{"compound": "Au2(NaO3)2(NaO4)", "space_group": "No. 36", "method": "ML-r2SCAN and r2SCAN+rVV10", "low-frequency dielectric constant": 7}
{"compound": "Ta2W2O11", "space_group": "No. 12", "method": "ML-r2SCAN and HSE06", "low-frequency dielectric constant": 31}